Approximate values from a learned model for materials that may not exist (not calculations):

Calculations on melt-quenched amorphous Sn0.54W0.46O2.46 with ML-r2SCAN with HSE06's shift (remark: a learned potential made the glass; this method failed a lab check) yield an estimated Tauc band gap of 3.79 eV. Calculations on amorphous Al65Si20Cr15 oxide with ML-r2SCAN with HSE06's shift (remark: a learned potential made the glass; this method failed a lab check) yield an estimated Tauc band gap of 4.12 eV. Calculations on amorphous Sb32Se48Te20 with ML-r2SCAN with HSE06's shift (remark: a learned potential made the glass; this method failed a lab check) yield an estimated Tauc band gap of 0.97 eV. Calculations on melt-quenched amorphous BYTeOxNy (B:Y:Te = 43:35:22, O:N = 58:42) with ML-r2SCAN with HSE06's shift (remark: a learned potential made the glass; this method failed a lab check) yield an estimated Tauc band gap of 3.26 eV. Calculations on melt-quenched amorphous In33Mg24Se29Te14 with ML-r2SCAN with HSE06's shift (remark: a learned potential made the glass; this method failed a lab check) yield an estimated Tauc band gap of 1.17 eV. Calculations on melt-quenched amorphous GeLaZrOxNy (Ge:La:Zr = 72:19:9, O:N = 62:38) with ML-r2SCAN with HSE06's shift (remark: a learned potential made the glass; this method failed a lab check) yield an estimated Tauc band gap of 3.59 eV. Calculations on melt-quenched amorphous Ag15Ge36S19Sn30 with ML-r2SCAN with HSE06's shift (remark: a learned potential made the glass; this method failed a lab check) yield an estimated Tauc band gap of 0.27 eV. Calculations on melt-quenched amorphous Ge24Sb31Se39Sn6 with ML-r2SCAN with HSE06's shift (remark: a learned potential made the glass; this method failed a lab check) yield an estimated Tauc band gap of 0.50 eV. With ML-r2SCAN with HSE06's shift, we obtain for melt-quenched amorphous Na0.51Si0.49O1.235 (remark: a learned potential made the glass; this method failed a lab check) an estimated Tauc band gap of 5.29 eV. Calculations on melt-quenched amorphous SiBOxNy (Si:B = 78:22, O:N = 57:43) with ML-r2SCAN with HSE06's shift (remark: a learned potential made the glass; this method failed a lab check) yield an estimated Tauc band gap of 5.20 eV. With ML-r2SCAN with HSE06's shift, we obtain for amorphous Hf38Si30Zn23Zr9 oxide (remark: a learned potential made the glass; this method failed a lab check) an estimated Tauc band gap of 5.43 eV. Calculations on melt-quenched amorphous Hf0.73Nb0.27O2.135 with ML-r2SCAN with HSE06's shift (remark: a learned potential made the glass; this method failed a lab check) yield an estimated Tauc band gap of 4.36 eV. With ML-r2SCAN with HSE06's shift, we obtain for amorphous Ge43In32Mo13Ba12 oxide (remark: a learned potential made the glass; this method failed a lab check) an estimated Tauc band gap of 3.86 eV. Calculations on melt-quenched amorphous Ag20Ge44Te36 with ML-r2SCAN with HSE06's shift (remark: a learned potential made the glass; this method failed a lab check) yield an estimated Tauc band gap of 0.27 eV. With ML-r2SCAN with HSE06's shift, we obtain for melt-quenched amorphous Al0.57Nb0.43O1.93 (remark: a learned potential made the glass; this method failed a lab check) an estimated Tauc band gap of 4.37 eV. With ML-r2SCAN with HSE06's shift, we obtain for melt-quenched amorphous Al29As15Se42Te14 (remark: a learned potential made the glass; this method failed a lab check) an estimated Tauc band gap of 1.67 eV.